Task: estimate the ML-r2SCAN result for tetragonal TiNb4Zn5 (P4/mmm).
Answer: atomisation energy per atom 3.91 eV per atom

Task: estimate the ML-r2SCAN result for Ti3Ga2BN7 (Pm).
Answer: atomisation energy per atom 5.75 eV per atom

Q: What does ML-r2SCAN give for orthorhombic Re4OsN (Pmm2)?
A: The atomisation energy per atom is 7.39 eV per atom.

Q: What does ML-r2SCAN give for cubic Be3ZnSe4 (P-43m)?
A: The atomisation energy per atom is 3.75 eV per atom.

Task: estimate the ML-r2SCAN result for orthorhombic Ca3Si4Ni10Sb (P21212).
Answer: atomisation energy per atom 4.63 eV per atom

Task: estimate the ML-r2SCAN result for rhombohedral Ba6La2Al4O15 (R-3).
Answer: atomisation energy per atom 6.16 eV per atom

Task: estimate the ML-r²SCAN+rVV10 result for Cs3H2I (P-3m1).
Answer: atomisation energy per atom 2.14 eV per atom

Q: What does ML-r2SCAN give for orthorhombic Cr5Rh6Ga (Immm)?
A: The atomisation energy per atom is 4.69 eV per atom.

Task: estimate the ML-r²SCAN+rVV10 result for rhombohedral Y9U3Nb3N14 (R3m).
Answer: atomisation energy per atom 6.75 eV per atom

Task: estimate the ML-r2SCAN result for tetragonal Zn6TaO8 (P4).
Answer: atomisation energy per atom 4.44 eV per atom

Q: What does ML-r²SCAN+rVV10 give for CuPtBi (P63/mmc)?
A: The atomisation energy per atom is 4.23 eV per atom.

Q: What does ML-r2SCAN give for trigonal Ga2PTe (P-3m1)?
A: The atomisation energy per atom is 3.23 eV per atom.

Q: What does ML-r2SCAN give for orthorhombic LaDy2Pt (Cmcm)?
A: The atomisation energy per atom is 5.24 eV per atom.

Task: estimate the ML-r2SCAN result for rhombohedral Zr2Ti3Co (R-3m).
Answer: atomisation energy per atom 5.09 eV per atom

Q: What does ML-r²SCAN+rVV10 give for cubic Yb3GaN (Pm-3m)?
A: The atomisation energy per atom is 3.86 eV per atom.

Q: What does ML-r2SCAN give for cubic Ce6TiN8 (Fm-3m)?
A: The atomisation energy per atom is 6.10 eV per atom.

Task: estimate the ML-r2SCAN result for orthorhombic AlSi5 (Cmc21).
Answer: atomisation energy per atom 4.42 eV per atom

Task: estimate the ML-r²SCAN+rVV10 result for monoclinic CaPr3Bi4 (C2/m).
Answer: atomisation energy per atom 4.22 eV per atom

Task: estimate the ML-r²SCAN+rVV10 result for orthorhombic TlLiHg2S4 (Pmn21).
Answer: atomisation energy per atom 2.64 eV per atom

Q: What does ML-r²SCAN+rVV10 give for cubic Zn7GeSe2S6 (Fm-3m)?
A: The atomisation energy per atom is 3.12 eV per atom.

Q: What does ML-r2SCAN give for rhombohedral Ba2SrRuH6O (R3m)?
A: The atomisation energy per atom is 3.65 eV per atom.

Q: What does ML-r²SCAN+rVV10 give for Zr2CN (R-3m)?
A: The atomisation energy per atom is 7.66 eV per atom.

Task: estimate the ML-r2SCAN result for orthorhombic InSc2Se3 (Immm).
Answer: atomisation energy per atom 4.51 eV per atom

Task: estimate the ML-r2SCAN result for hexagonal Zn3Te2S (P63/mmc).
Answer: atomisation energy per atom 2.56 eV per atom

Task: estimate the ML-r2SCAN result for Bi8P8Ru7Rh (P21).
Answer: atomisation energy per atom 4.26 eV per atom

Task: estimate the ML-r2SCAN result for orthorhombic Sc2TaAlGe2 (Immm).
Answer: atomisation energy per atom 5.22 eV per atom

Q: What does ML-r²SCAN+rVV10 give for tetragonal Ag2HgSiS4 (I-42m)?
A: The atomisation energy per atom is 3.41 eV per atom.

Task: estimate the ML-r2SCAN result for orthorhombic Hf6NiRu5 (Immm).
Answer: atomisation energy per atom 6.96 eV per atom

Task: estimate the ML-r²SCAN+rVV10 result for orthorhombic Cd6Hg9Te5Se10 (Cmc21).
Answer: atomisation energy per atom 2.15 eV per atom

Task: estimate the ML-r2SCAN result for tetragonal Mn2Co2IrPtTa2 (P-4m2).
Answer: atomisation energy per atom 6.05 eV per atom

Q: What does ML-r2SCAN give for trigonal PbRuTeO6 (P312)?
A: The atomisation energy per atom is 4.26 eV per atom.

Q: What does ML-r2SCAN give for orthorhombic AlOs2B3 (Pnma)?
A: The atomisation energy per atom is 6.74 eV per atom.